Estimated by a model fitted to DFT

{"compound": "h-BN", "space_group": "P63/mmc", "system": "vacancy on the B sublattice with the Zn_B substitutional defect as its nearest neighbour", "method": "estimated HSE06", "remark": "shallow levels aren't counted", "energy of the -2/-3 transition below the conduction band bottom [eV]": 0.87}